# Estimates from a network trained on simulations (not simulated directly)

Crystal & Space group & Functional & Predicted band-gap energy [eV] \\
\hline
InSrK2Sb2 & P-3m1 & ML-DFT-r2SCAN & 0.00 \\
Gd5Y3O12 & C2/c & ML-r²SCAN+rVV10 & 4.21 \\
LaInGe4Pd3Pt & P-6m2 & ML-DFT-r2SCAN & 0.00 \\
KCa7Y8Te14O2 & R-3m & ML-DFT-r2SCAN & 0.00 \\